Estimated by a model fitted to DFT

Task: estimate the ML-HSE06 result for I on O's site next to Sc on Hf's site in hafnon, HfSiO4 (remark: shallow levels aren't counted).
Answer: +4/+3 thermodynamic level (from VBM) 0.04 eV

Q: What does ML-predicted HSE06 give for a native silicon interstitial adjacent to vanadium on the germanium site in zinc-blende Si₀.₅Ge₀.₅ (ordered arrangement of the alloy atoms)?
A: The binding energy of the complex (neutral defects, positive means attraction) is 1.92 eV.

Q: What does ML-estimated HSE06 give for the first-neighbour pair formed by a single In atom replacing Si and substitutional Au on the Si site in 3C-SiC (remark: shallow levels aren't counted)?
A: The energy of the +1/0 transition above the valence band top is 0.03 eV.

Q: What does ML-predicted r2SCAN give for B_Ca–V_Ca pair in the -1 charge state in CaF2 (Fm-3m) (fluorite-type)?
A: The long-range migration barrier is 1.38 eV.

Q: What does surrogate HSE06 give for the La_Zr-Li_i complex in Hf0.5Zr0.5O2 in hafnia's polar orthorhombic form, with Hf and Zr in alternate (001) planes (remark: shallow levels aren't counted)?
A: The -2/-3 ionization level above the VBM is 5.54 eV.

Task: estimate the ML-predicted HSE06 result for the 1NN complex of one Mo atom in place of a host B atom with Si at a site normally held by B in hexagonal BN (remark: shallow levels aren't counted).
Answer: E(0/-1) − E_VBM 4.12 eV

Task: estimate the surrogate HSE06 result for a nearest-neighbor pair of a Ni_i interstitial and Fe at an Al site in wurtzite AlN.
Answer: pair binding energy for a Fermi level at the valence band's top -0.2 eV

Q: What does surrogate HSE06 give for the V_O-C_i pair in bixbyite Y2O3 (remark: shallow levels aren't counted)?
A: The transition level above valence band (+4/+2) is 1.83 eV.